Task: estimate the ML-r²SCAN result for PdKRuO4 (P2_1/m, No. 11).
Answer: density of states effective mass of holes 7.0 m_e

Q: What does ML-r2SCAN+U give for o-lutetium manganite?
A: The density of states effective mass of holes is 2.76 m_e.

Q: What does ML-r²SCAN give for K3LuGe2O7 (P6_3/mmc, No. 194)?
A: The density of states effective mass of holes is 4.3 m_e.

Q: What does ML-r²SCAN give for Ac3BiSe3 (R3c)?
A: The density of states effective mass of holes is 1.21 m_e.

Task: estimate the ML-r²SCAN result for Sr3InBr3F6 (P6_3/m, No. 176).
Answer: density of states effective mass of holes 7.3 m_e

Task: estimate the ML-r2SCAN+rVV10 result for Pu2Cr3I10Br4Cl6 (P-1, No. 2).
Answer: density of states effective mass of holes 3.29 m_e

Q: What does ML-r2SCAN+rVV10 give for C10H11F5N2Re (P2_1/m, No. 11)?
A: The density of states effective mass of holes is 13.8 m_e.

Q: What does ML-r2SCAN+rVV10 give for KMgAsBr6 (P312, No. 149)?
A: The density of states effective mass of holes is 13.9 m_e.

Task: estimate the ML-r2SCAN+U result for Sr2NdWO6 (C2/m, No. 12).
Answer: density of states effective mass of holes 8.8 m_e

Task: estimate the ML-r²SCAN result for ZrSb(PO4)3 (R3c, No. 161).
Answer: density of states effective mass of holes 7.6 m_e

Q: What does ML-r2SCAN+rVV10 give for TlAt2 (I4/mmm, No. 139)?
A: The density of states effective mass of holes is 1.70 m_e.

Q: What does ML-r²SCAN give for KCdVO4 (Cmcm, No. 63)?
A: The density of states effective mass of holes is 4.2 m_e.

Q: What does ML-r²SCAN give for BaSr2Y2Cu2TeO10 (Cm, No. 8)?
A: The density of states effective mass of holes is 3.23 m_e.

Q: What does ML-r²SCAN give for silicon nitride imide (Cmc2_1, No. 36)?
A: The density of states effective mass of holes is 3.51 m_e.

Q: What does ML-r2SCAN+rVV10 give for BaSe3 (P21212)?
A: The density of states effective mass of holes is 3.11 m_e.

Task: estimate the ML-r²SCAN result for CaNdPH2 (Cmcm, No. 63).
Answer: density of states effective mass of holes 0.43 m_e

Task: estimate the ML-r2SCAN+U result for Sr3Ti2ZrO9 (P-3m1, No. 164).
Answer: density of states effective mass of holes 5.5 m_e

Q: What does ML-r2SCAN+U give for Mg30NiAlO32 (P4/mmm, No. 123)?
A: The density of states effective mass of holes is 12.8 m_e.

Q: What does ML-r2SCAN+rVV10 give for Tl2Li2PaS4 (C2/m, No. 12)?
A: The density of states effective mass of holes is 21.0 m_e.

Task: estimate the ML-r2SCAN+rVV10 result for Rb3Li6Sn2Sb3Se14 (I-42m, No. 121).
Answer: density of states effective mass of holes 6.0 m_e

Q: What does ML-r²SCAN give for Na2RhF8 (C2/m, No. 12)?
A: The density of states effective mass of holes is 15.9 m_e.

Task: estimate the ML-r²SCAN result for Sr2LaSbO6 (C2/m).
Answer: density of states effective mass of holes 5.6 m_e

Task: estimate the ML-r2SCAN+rVV10 result for Cs2O2S (C2/c).
Answer: density of states effective mass of holes 6.9 m_e

Task: estimate the ML-r²SCAN result for CaSc2S4 (Pnma, No. 62).
Answer: density of states effective mass of holes 0.99 m_e